Neural-network predictions for materials that may not exist (not simulated directly).

ML-r2SCAN with HSE06 band edges run on triclinic Mg4TiN4 (P-1), substitutional Ge on the Ti site (Ge_Ti), defect formation energy minimized over growth conditions (remark: further charges may be stable) finished: formation energy at the VBM for charge state +1 = -0.35 eV
ML-DFT (r2SCAN) run on CrB-type ScGa finished: reflectance at 650 nm = 49.6 %
ML-DFT (r2SCAN) run on monoclinic La4Ru2Sn (Cc) finished: abs. cross section per particle volume (small sphere in water, 700–1350 nm) = 4.15 μm²/μm³
ML-DFT (r2SCAN) run on rhombohedral Ra6GdAl(InO3)6 (R-3) finished: below-bandgap Fresnel reflectance = 0.116
ML-DFT (r2SCAN) run on monoclinic Li3WSc2O6 (C2/m) finished: net magnetic moment μ = 0.000 Bohr magnetons per atom
ML-DFT (r2SCAN) run on orthorhombic RbScSnS4 (Imma) finished: below-bandgap Fresnel reflectance = 0.157
ML-DFT (r2SCAN) run on HfTa2Co9 (R-3m) finished: DOS at the Fermi level (SOC included) = 1.10 per eV per atom
ML-DFT (r2SCAN) run on a-Ti-Mo-Al (26 at.% Mo and 14 at.% Al, balance Ti) (remark: a learned potential made the glass) finished: mean coordination = 12.4
ML-r2SCAN+U run on monoclinic Sr(BF4)F (C2/c), (1 0 0)-oriented surface finished: predicted surface band gap = 7.21 eV
ML-r2SCAN+U shifted to the HSE06 gap run on Ag5Mn3O12Cl (P63/m) finished: α_direct at λ = 589 nm = 16.5 per μm
ML-DFT (r2SCAN) run on rhombohedral NaCoSe3 (R-3c) finished: net magnetization = 0.027 T
ML-DFT (r2SCAN) run on tetragonal Sr2Au4Zn3Ge (P-4m2) finished: unscreened Drude plasma energy = 4.28 eV
ML-DFT (r2SCAN) run on rhombohedral Sc4PtZn2 (R-3m) finished: rms electron group velocity at EF = 2.62 ×10⁵ m/s
ML-DFT (r2SCAN) run on Zr4RhPt (Cmmm) finished: ε2 at 2 eV excluding the intraband (Drude) term = 28.0
ML-r2SCAN+rVV10 run on triclinic C28H18N6O10Cd2 (P-1) finished: speed of sound (transverse waves) = 2.02 km/s
ML-DFT (r2SCAN) run on YbNd2CuOs2O9 (C2/m) finished: mean atomic volume = 12.6 Å³ per atom
ML-r2SCAN+rVV10 with HSE06 band edges run on orthorhombic TeN2 (Pbca), interstitial H (H_i), defect formation energy minimized over growth conditions (remark: further charges may be stable) finished: formation energy at the VBM for charge state -1 = 2.26 eV
ML-DFT (r2SCAN) run on orthorhombic Ba2Ga3SnGe4 (Pnma) finished: ε2 at 1.25 eV excluding the intraband (Drude) term = 23.1
ML-r2SCAN+rVV10 run on tetragonal Ca2PoO (P4/nmm) finished: predicted SOC-corrected band gap = 1.42 eV
ML-DFT (r2SCAN) run on monoclinic Ba2Pt6SnSb (C2/m) finished: imaginary permittivity ε″ at 633 nm = 19.2
ML-hybrid DFT (HSE06) run on orthorhombic Sm2O3 (Pnma) finished: birefringence = 0.048
ML-r2SCAN+U run on In3Ga7O14 (Cc) finished: 13 component of the elastic stiffness tensor in Voigt notation = 96 GPa
ML-DFT (r2SCAN) run on La16Cr4Pd3Pt9 (R-3m) finished: DOS at the Fermi level (SOC included) = 0.66 per eV per atom
ML-DFT (r2SCAN) run on orthorhombic Sr4CoSn8 (Pmm2) finished: predicted SOC-corrected band gap = 0.00 eV